ML-DFT (PBEsol) gives a (100) slab of Au9Hf4Rh3Sc8 (Pca21) a work function of 3.79 eV.

ML-r2SCAN meta-GGA gives the (11-1) surface of Ta3Fe2CuNiN5 (C2/m) a work function of 4.23 eV.

ML-r2SCAN meta-GGA predicts that a (10-12) slab of Mo2N5Si2 (P63/mmc) has a work function of 4.65 eV.

ML-r2SCAN meta-GGA gives the (10-10) surface of SrSc5In3 (P63/mcm) a work function of 3.55 eV.